| Formula | Space group | Case | Functional | Remark | Result |
|---|---|---|---|---|---|
| ZrSi2 on top of Ga2AsSb(001) | - | - | ML-r2SCAN | - | interface energy 0.16 J/m² |
| La5YIn3 | P63/mcm | - | ML-r2SCAN | - | shear modulus 21.7 GPa |
| pyrite-type PdAs2(110) on top of cubic C(110) | - | - | ML-r²SCAN+rVV10 with HSE06 band edges | this method failed a lab check | electron barrier 4.15 eV |
| Co4Cu2HfZn2Zr2(221) slab | Fm-3m, No. 225 | - | ML-r2SCAN | - | work function 3.94 eV |
| Rb3Ba8F19 | R-3m | - | ML-r²SCAN+rVV10 | - | bulk modulus 47.8 GPa |
| TlIn2Bi24Te31 (thallium indium bismuth telluride) | I-4m2, No. 119 | - | ML-r²SCAN+rVV10 | - | estimated band gap 0.00 eV |
| GaAl3O6 (gallium aluminum oxide) | Ia-3, No. 206 | (111) facet, from the bulk band edges | ML-HSE06 | - | ionization energy 8.38 eV |
| R-3m B(11-20) on Pbcn Rh2S3(100), fit 2 | - | - | ML-r²SCAN+rVV10 | this method failed a lab check | work of separation 2.46 J/m² |
| non-crystalline SiMgOxNy (Si:Mg = 90:10, O:N = 55:45) | - | - | ML-r²SCAN+rVV10 | a learned potential made the glass | Young's modulus 150 GPa |
| β′-TaRu(101) on top of tetragonal ZnF2(100), coincidence cell 4 | - | - | ML-r²SCAN+rVV10 with HSE06 band edges | this method failed a lab check | electron barrier 1.26 eV |
| C4Hf5N | I4/m, No. 87 | - | ML-r2SCAN | - | shear modulus 206 GPa |
| Ti3Ga on Ge(111) | - | - | ML-r²SCAN with HSE06 band edges | this method failed a lab check | electron barrier 0.49 eV |
| amorphous Si59Y23Mg18 oxide | - | - | an ML model of a learned potential | - | density 3.11 g/cm³ |
| Ta-terminated Ta2AlC(0001) with a Ru(0001) overlayer | - | - | ML-r²SCAN+rVV10 | this method failed a lab check | work of separation 6.12 J/m² |
| non-crystalline Hf0.64Nb0.36O2.18 | - | - | ML-r²SCAN+rVV10 | a learned potential made the glass | Young's modulus 120 GPa |
| amorphous N45Ta30Ge25 oxide | - | - | ML-r²SCAN+rVV10 | a learned potential made the glass | density 5.06 g/cm³ |
| amorphous As35Ge26Te39 | - | - | ML-r²SCAN+rVV10 | a learned potential made the glass | density 5.21 g/cm³ |
| Al2Cu4In3Mg3Ni2(21-31) slab | R3, No. 146 | - | ML-r2SCAN | - | work function 4.04 eV |
| hexagonal ScB2(10-11) on top of monoclinic SrSiO3(10-1) | - | - | ML-r²SCAN+rVV10 with HSE06 band edges | this method failed a lab check | electron barrier 1.48 eV |
| YAu2Pt intermetallic | P4/mmm, No. 123 | - | ML-r2SCAN | - | energy of formation -0.82 eV/atom |
| HfZr2Mn2Ga2Fe | P1 | - | ML-r2SCAN | - | energy of formation -0.32 eV/atom |
| crystalline Ti3ZrC4/a-HfO2 gate stack | - | - | ML-r2SCAN | a learned potential made the glass; this method failed a lab check | effective work function 4.71 eV |
| GeMg5Se5Te | P3, No. 143 | - | ML-r2SCAN | without LO-TO splitting | top optical phonon 302 cm-1 |
| Sr3HgO4 | Pmmm | - | ML-r2SCAN | - | energy of formation -2.32 eV/atom |